Estimates, from a fitted model

Key facts about P-31c FeCaLiO6
• ML-estimated out-of-plane lattice constant: 0.816 nm